Estimates for ideal, clean interfaces

According to surrogate r2SCAN+rVV10, P63/mmc Ti(0001) on P-3c1 Mg4Ta2O9(0001) (remark: this method failed a lab check: work of separation) has an interface separation energy of 2.3 J m⁻².

According to surrogate r2SCAN+rVV10, Pm-3m ThTe(110) on I4/mcm TiSb2(110) has an interface separation energy of 1.5 J m⁻².

According to surrogate r2SCAN+rVV10, the hexagonal CdSe(0001)A/Ge<sub>4</sub>As<sub>2</sub>Te<sub>7</sub>(0001) interface has an interface separation energy of 0.3 J m⁻².

According to surrogate r2SCAN+rVV10, Au(111) in contact with WC-ended W<sub>2</sub>C(110) (ζ-Fe2N structure) (remark: this method has passed no lab check, and failed one on pairs that react) has a work of interfacial separation per unit area of 2.8 J m⁻².

At the surrogate r2SCAN+rVV10 level, the Al(111)/FeCo(110) interface shows an interface separation energy of 3.8 J m⁻².

According to surrogate r2SCAN+rVV10, P63/mmc Cr2AlC(0001) on P4/mbm Nb3B2(110) has an interface separation energy of 5.2 J m⁻².

According to surrogate r2SCAN+rVV10, TiN(001) in contact with Re-ended ReB<sub>2</sub>(0001) (rhenium diboride structure) (remark: this method has passed no lab check, and failed one on pairs that react) has a work of interfacial separation per unit area of 3 J m⁻².

According to surrogate r2SCAN+rVV10, the Ta<sub>6</sub>S(100)/TiRe(110) interface has an interface separation energy of 4.5 J m⁻².